Estimated by a model fitted to DFT

ML-predicted r2SCAN+rVV10 run on Fd-3m NdPt2(110) on Pm-3m K3OI(100) (remark: this method failed a lab check: work of separation) finished: work of separation = 1.5 J/m²
ML-predicted r2SCAN+rVV10 run on VIr3 (110) deposited on CuInS2 (110) (remark: this method failed a lab check: work of separation) finished: work of separation = 2.9 J/m²
ML-predicted r2SCAN+rVV10 run on MnPt (001) deposited on AuBr (001) (remark: this method failed a lab check: work of separation) finished: work of separation = 1.1 J/m²
ML-predicted r2SCAN+rVV10 run on Al (111) bonded to YAlO3 (100) (orthorhombic perovskite type) (remark: this method failed a lab check: a work of adhesion's change between two substrates) finished: work of separation = 1.1 J/m²
ML-predicted r2SCAN+rVV10 run on Pm-3m TmTl(111) on P6422 TaSi2(10-10) finished: work of separation = 2.8 J/m²
ML-predicted r2SCAN+rVV10 run on MgPd (111) deposited on ZrH2 (101) finished: work of separation = 2.3 J/m²
ML-predicted r2SCAN+rVV10 run on Ti3SiC2 (0001) deposited on Ru (10-10) finished: work of separation = 5.6 J/m²
ML-predicted r2SCAN+rVV10 run on IrO2 (100) deposited on Ti2InN (10-10) finished: work of separation = 3.9 J/m²